Mg3Be on amorphous ZrO2 was studied in ML-r²SCAN (remark: a learned potential made the glass; this method failed a lab check), where its eWF equals 3.6 eV. A neutral Zn vacancy in YNiZn2 (Cmcm) (Zn-rich) was studied in ML-r²SCAN, where its ΔE_f equals 1.5 eV. Within ML-HSE, the point defect P_Ag in Ag2Ba10HoP11 (P1) (remark: further charges may be stable; 4f levels left out) is found to have a transition level ε(+1/0) measured from the VBM of 0.5 eV. Within ML-HSE06 + spin-orbit coupling, the Al0.3125Ga0.6875As0.25Sb0.75/AlSb heterojunction, strained to GaSb (001) (remark: this method failed a lab check) is found to have a conduction band step from Al0.3125Ga0.6875As0.25Sb0.75 to AlSb of 0.4 eV.